Approximate values from a learned model for known or invented materials:

Compound, Symmetry, Case, Method, Remark, Result
trigonal ZrS₂(0001) covered by cubic CsCl(110), -, -, ML-r2SCAN+rVV10 with HSE06 band edges, -, hole barrier from CsCl into ZrS₂ 0.04 eV
"junction between MgS₀.₁₂₅Se₀.₈₁₂₅Te₀.₀₆₂₅ and In₀.₃₁₂₅Al₀.₆₂₅Ga₀.₀₆₂₅As₀.₉₃₇₅P₀.₀₆₂₅, (110) orientation, at the in-plane lattice constant of InP", -, -, ML-HSE06+SOC, this method failed a lab check, hole barrier from MgS₀.₁₂₅Se₀.₈₁₂₅Te₀.₀₆₂₅ into In₀.₃₁₂₅Al₀.₆₂₅Ga₀.₀₆₂₅As₀.₉₃₇₅P₀.₀₆₂₅ -1.43 eV
AlCuCl₄, "P4̄2c, no. 112", Hᵢ, ML-r2SCAN with HSE06 band edges, further charges may be stable, (0/-1) level relative to the valence band maximum 2.16 eV
amorphous As21Te31S23Se25, -, -, ML-r2SCAN with HSE06's shift, a learned potential made the glass; this method failed a lab check, predicted band gap energy by the Tauc method 1.00 eV
amorphous Al85Pt9Ga6 oxide, -, -, ML-DFT-r2SCAN, a learned potential made the glass, static dielectric constant ε0 9.2
Pm-3m NbIr3(100) on Fm-3m NaCl(100), -, -, ML-r2SCAN+rVV10 with HSE06 band edges, this method failed a lab check, barrier height ΦBn 1.95 eV
Fe, "Im3̄m, no. 229", Cu at infinite dilution, ML-DFT-r2SCAN, -, ΔH_sol (elemental solute reference) 0.71 eV
tetragonal Si₃Ge(110) [diamond structure (100)] covered by hexagonal BN(0001), -, -, ML-r2SCAN+rVV10 with HSE06 band edges, -, hole barrier from BN into Si₃Ge -2.14 eV
film of cubic CdF₂(110) on orthorhombic LiC(101), -, -, ML-r2SCAN+rVV10, this method failed a lab check, ideal work of separation 1.24 J/m^2
"largely disordered BaRu/a-Al₂O₃ interface, with 7 O/nm² at the interface", -, -, ML-DFT-r2SCAN, a learned potential made the glass; this method failed a lab check, effective work function (EWF) 3.12 eV
CuPSe₂, "Pnma, no. 62", -, ML-HSE06+D3, -, predicted energy band gap 1.01 eV
Mg₂C (110) surface, "P4₂/mnm, no. 136", -, ML-DFT-r2SCAN, -, surface energy 1.04 J/m^2
Pd₂Hg₂In₅Ti₂Ta₂, "Amm2, no. 38", -, ML-DFT-r2SCAN, -, predicted energy band gap 0.00 eV
Sc₇NiS₆, "R3̄, no. 148", -, ML-DFT-r2SCAN, -, predicted energy band gap 0.00 eV
Zr₂GaSbO₈ (105) surface, "Immm, no. 71", -, ML-DFT-r2SCAN, -, ionization potential 7.58 eV
Sr₈Ba₄As₂PF₁₅, "C2/c, no. 15", -, ML-DFT-r2SCAN, -, electron effective mass m* 0.70 mₑ